Machine-learning estimates for possibly hypothetical materials.

With ML-HSE06, we obtain for Sr23CdSi8O40 in P4 a predicted energy gap of 4.99 eV.

With an ML model of the study of a defect (r2SCAN+rVV10, against HSE06's band edges), we obtain for H_i in Mg2In2SeS4 in P-3m1 (remark: further charges may be stable) a defect formation energy E_f (EF at midgap, most favorable chemical potentials) of 1.03 eV.

With ML-r2SCAN+rVV10, we obtain for GaBr2F in Pnna a predicted energy gap of 3.71 eV.

With ML-r2SCAN+U, we obtain for LaMo3(BO3)4 in R32 a mh of 8.0 m0.